ML estimates:

With ML-r²SCAN with hybrid band edges, we obtain for an a-Zn₀.₆In₀.₄O₁.₂/SiGe₃ gate stack (remark: a learned potential made the glass; this method failed a lab check) an electron barrier of -0.90 eV. With ML-r²SCAN with hybrid band edges, we obtain for an a-Lu₀.₉Sc₀.₁O₁.₅/GaN gate stack (remark: a learned potential made the glass; this method failed a lab check) an electron barrier of 1.35 eV. Calculations on an a-Be₀.₈Ca₀.₂O/GaSb gate stack with ML-r²SCAN with hybrid band edges (remark: a learned potential made the glass; this method failed a lab check) yield an electron barrier of 3.08 eV. With ML-r²SCAN with hybrid band edges, we obtain for an a-Si₂Sc₂O₇/GaN gate stack (remark: a learned potential made the glass; this method failed a lab check) an electron barrier of 3.00 eV. With ML-r²SCAN with hybrid band edges, we obtain for an a-Zr₀.₉Si₀.₁O₂/SiGe₃ gate stack (remark: a learned potential made the glass; this method failed a lab check) an electron barrier of 1.91 eV. With ML-r²SCAN with hybrid band edges, we obtain for an a-Dy₀.₇Ga₀.₃O₁.₅/Si gate stack (remark: a learned potential made the glass; this method failed a lab check; 4f levels left out) an electron barrier of 1.22 eV. Calculations on an a-HfTiO₄/ML WSe₂ gate stack with ML-r²SCAN with hybrid band edges (remark: a learned potential made the glass; this method failed a lab check) yield an electron barrier of 0.34 eV. Calculations on an a-Er₀.₈Ba₀.₂O₁.₀₂N₀.₂₅/4H-SiC gate stack with ML-r²SCAN with hybrid band edges (remark: a learned potential made the glass; this method failed a lab check; 4f levels left out) yield an electron barrier of -0.16 eV. With ML-r²SCAN with hybrid band edges, we obtain for an a-Ca₀.₉Hf₀.₁O₁.₁/ML MoS₂ gate stack (remark: a learned potential made the glass; this method failed a lab check) an electron barrier of 3.17 eV. Calculations on an a-Sm₂O₃/SiGe gate stack with ML-r²SCAN with hybrid band edges (remark: a learned potential made the glass; this method failed a lab check; 4f levels left out) yield an electron barrier of 1.77 eV. Calculations on an a-La₀.₈B₀.₂O₁.₅/4H-SiC gate stack with ML-r²SCAN with hybrid band edges (remark: a learned potential made the glass; this method failed a lab check) yield an electron barrier of 0.53 eV. With ML-r²SCAN with hybrid band edges, we obtain for amorphous Ti0.8La0.2O1.63N0.18 on GaN (remark: a learned potential made the glass; this method failed a lab check) an electron barrier of 0.64 eV. Calculations on an a-Sn₀.₆Zr₀.₄O₂/4H-SiC gate stack with ML-r²SCAN with hybrid band edges (remark: a learned potential made the glass; this method failed a lab check) yield an electron barrier of -1.09 eV. Calculations on an a-Nb₀.₉Er₀.₁O₂.₄/4H-SiC gate stack with ML-r²SCAN with hybrid band edges (remark: a learned potential made the glass; this method failed a lab check; 4f levels left out) yield an electron barrier of -0.21 eV. Calculations on an a-Sr₀.₆Si₀.₄O₁.₄/Si gate stack with ML-r²SCAN with hybrid band edges (remark: a learned potential made the glass; this method failed a lab check) yield an electron barrier of 1.83 eV. Calculations on an a-Zn₂Ta₂O₇/Ge gate stack with ML-r²SCAN with hybrid band edges (remark: a learned potential made the glass; this method failed a lab check) yield an electron barrier of 1.97 eV.